Machine-learning estimates, not calculations

Compound & Symmetry & System & Theory & Binding energy (positive if they attract) (Ag_Si(-3) + F_O(-1) → Ag_Si–F_O(-4)) [eV] \\
\hline
quartz (silicon(IV) oxide) & P3221 & defect pair of a substitutional fluorine impurity at the oxygen site and a substitutional silver impurity at the silicon site (F_O–Ag_Si) & ML-predicted HSE06 & -0.35 \\